Machine-learning estimates, not calculations

| crystal | space group | case | method | remark | result |
|---|---|---|---|---|---|
| α-aluminum oxide | - | complex formed by an indium dopant on an aluminum site and a sodium dopant on an aluminum site | ML-estimated hybrid DFT (HSE06) | shallow levels aren't counted | transition level ε(+/0) measured from the VBM 0.65 eV |
| wurtzite gallium nitride | P6_3mc, hexagonal | complex formed by copper in an interstitial position and iron in an interstitial position | ML-estimated hybrid DFT (HSE06) | shallow levels aren't counted | transition level ε(2+/+) measured from the VBM 2.12 eV |
| diamond cubic silicon | - | complex formed by a substitutional silver atom and a substitutional tellurium atom | estimated hybrid DFT (HSE06) | shallow levels aren't counted | transition level ε(2+/+) measured from the VBM 0.03 eV |
| orthorhombic hafnia | Pca2_1, orthorhombic | complex formed by a calcium dopant on a hafnium site and a molybdenum dopant on a hafnium site | estimated hybrid DFT (HSE06) | shallow levels aren't counted | transition level ε(3-/4-) measured from the VBM 5.5 eV |
| 4H-SiC | P63mc | Sc on Si's site next to interstitial Ni | estimated hybrid DFT (HSE06) | shallow levels aren't counted | transition level ε(0/-) measured from the VBM 1.69 eV |
| monoclinic ordered Hf0.5Zr0.5O2 | Pc, monoclinic | complex formed by a magnesium dopant on a hafnium site and a manganese dopant on a hafnium site, alloy in an ordered configuration | ML-estimated hybrid DFT (HSE06) | shallow levels aren't counted | transition level ε(3-/4-) measured from the VBM 3.22 eV |
| β-Ga2O3 | C2/m | interstitial Li next to interstitial O | surrogate hybrid DFT (HSE06) | shallow levels aren't counted | transition level ε(+/-) measured from the VBM 2.61 eV |